Rough figures, taken from calculations and perturbed at random

O migration by the interstitial mechanism in ZnTe (F-43m) (zinc-blende, charge 0) was studied in approximate hybrid DFT (HSE06), where its energy barrier for three-dimensional migration equals 0.83 eV.
Interstitial Na (Na_i) diffusion in gallium phosphide (GaP) (F-43m) (zinc-blende, singly positive) was studied in approximate DFT (r2SCAN), where its energy barrier for three-dimensional migration equals 0.9 eV.